Estimates from a network trained on simulations (not first-principles results):

tetragonal TaO2(100) on top of rhombohedral CuRhO2(01-12) by ML-r2SCAN+rVV10 with HSE06 band edges (remark: this method failed a lab check) → n-type Schottky barrier height 1.0 eV
junction between PbHf0.5Ge0.5O3 and PbHfO3, (001) orientation, at the in-plane lattice constant of KTaO3 by an ML model of a dielectric-dependent hybrid + SOC (remark: this method failed a lab check) → valence-band edge of PbHf0.5Ge0.5O3 above that of PbHfO3 0.0 eV